Machine-learning estimates, not calculations

{"formula": "Pm-3m YAg(100) on I4/mmm Ba2SnO4(001)", "xc": "estimated r2SCAN+rVV10", "remark": "this method failed a lab check: work of separation", "W_sep [J m⁻²]": 1.52}
{"formula": "Ni3Si(110) on a SnSe2(0001) substrate", "xc": "estimated r2SCAN+rVV10", "remark": "this method failed a lab check: work of separation", "W_sep [J m⁻²]": 2.65}
{"formula": "Fm-3m Ag(100) on P-4m2 HgCdTe2(001) [zincblende (100)]", "xc": "estimated r2SCAN+rVV10", "remark": "this method failed a lab check: work of separation", "W_sep [J m⁻²]": 0.83}
{"formula": "Rb2TeCl6(110) on a Sr2NI(0001) substrate", "xc": "estimated r2SCAN+rVV10", "W_sep [J m⁻²]": 0.38}
{"formula": "I4/mcm Pt3Ge(101) on Fd-3m Si(110)", "xc": "estimated r2SCAN+rVV10", "remark": "this method failed a lab check: work of separation", "W_sep [J m⁻²]": 3.25}
{"formula": "Zn(0001)/Ni2Si(210) stack", "xc": "estimated r2SCAN+rVV10", "remark": "this method has passed no lab check, and failed one on pairs that react", "W_sep [J m⁻²]": 2.27}
{"formula": "YSi(111) on a Pd2Ge(10-10) substrate", "xc": "estimated r2SCAN+rVV10", "W_sep [J m⁻²]": 2.8}
{"formula": "Nb2GaC(0001) on an ilmenite-type CaSnO3(10-14) substrate", "xc": "estimated r2SCAN+rVV10", "remark": "this method failed a lab check: work of separation", "W_sep [J m⁻²]": 2.61}
{"formula": "Pm-3m NdZn(111) on Cmce Ga(100)", "xc": "estimated r2SCAN+rVV10", "W_sep [J m⁻²]": 2.23}
{"formula": "trigonal GeO2(10-11) on a Cs2P3(001) substrate", "xc": "estimated r2SCAN+rVV10", "W_sep [J m⁻²]": 0.65}
{"formula": "Pm-3m YPt3(100) on Pbcn FeAl3Si2(001)", "xc": "estimated r2SCAN+rVV10", "W_sep [J m⁻²]": 5.32}
{"formula": "TiN(001)/zinc blende-structured BN(110) stack", "xc": "estimated r2SCAN+rVV10", "remark": "this method failed its lab check", "W_sep [J m⁻²]": 1.06}
{"formula": "Ta2AlC(0001) on a GaAs(111)B substrate", "xc": "estimated r2SCAN+rVV10", "remark": "this method failed a lab check: work of separation", "W_sep [J m⁻²]": 3.47}
{"formula": "P6/mmm FeSn(0001) on F-43m AgI(111)B", "xc": "estimated r2SCAN+rVV10", "remark": "this method failed a lab check: work of separation", "W_sep [J m⁻²]": 1.17}
{"formula": "HgCdTe2(100) [zincblende (110)] on an AlTaO4(010) substrate", "xc": "estimated r2SCAN+rVV10", "W_sep [J m⁻²]": 0.48}
{"formula": "Pt2Si(100) on a Cu3Al(100) substrate", "xc": "estimated r2SCAN+rVV10", "W_sep [J m⁻²]": 3.05}